formula & space group & system & theory & remark & defect formation energy at mid-gap [eV] \\
\hline
Sc$_2$Se$_3$ & Fddd, #70 & substitutional titanium impurity at the scandium site (TiSc), in the growth that favours it most & ML-r2SCAN with HSE06 band edges & further charges may be stable & 0.1 \\
Ti2Al2YLuSr2O12 & P1, #1 & La_Sr center, at the allowed chemical potentials that minimize its formation energy & ML-r2SCAN with HSE06 band edges & further charges may be stable & -1.6 \\
LiBe$_2$AlTe$_4$ & I-42m, #121 & lithium on the beryllium site (LiBe), in the growth that favours it most & ML-r2SCAN+rVV10 with HSE06 band edges & further charges may be stable & -0.1 \\
Gd$_3$Zr$_2$ScSeO$_9$ & P2$_1$/m, #11 & oxygen on the selenium site (OSe), in the growth that favours it most & ML-r2SCAN with HSE06 band edges & further charges may be stable & 1.3 \\